Estimates, from a fitted model

Columns: ML-estimated formation energy [eV per atom]; ML-estimated average atomic volume [Å³]
AcI₃ (actinium(III) iodide): -1.9, 40.7
AmNi₃: -0.28, 14.64
AmIr₃: -0.51, 17.37
PuSi₃: -0.48, 16.90
At₂Br (C2, monoclinic): -0.12, 40.4
Ac₂CoBr₈: -1.9, 31.2
Y2.9Th0.1Fe5O12: -2.6, 11.90
Np₂S₅: -1.5, 20.9
Pu₂MgTe₅: -1.2, 29.9
PaI₅: -1.0, 43.4
PaF₄ (protactinium(IV) fluoride) (I4₁/amd, tetragonal): -4.0, 14.22
Cs₂TlPuCl₆: -2.1, 36.0
EuPaAl₂Cl₁₃: -2.1, 28.3
U₉CrO₂₆: -3.3, 15.36
Sr₃Pu₃Fe₂O₁₁: -3.1, 13.90